Estimates, from a fitted model

ML-estimated elastic constant C11 [GPa]
Mn0.58Al3Fe0.42H: 208
CeSb3: 110
La0.9Pr0.1Ag: 63
Cu0.972Pt0.028: 177
SrZnS2: 91
Dy2W2O7: 315
CaSb: 74
WNbTa: 336